Estimated by a model fitted to DFT

Formula & Case & Functional & Remark & +1/0 charge-state transition energy above the VBM [eV] \\
\hline
zinc-blende GaAs & nearest-neighbor pair of a N interstitial and Ti on the Ga site & estimated HSE06 & shallow levels aren't counted & 0.14 \\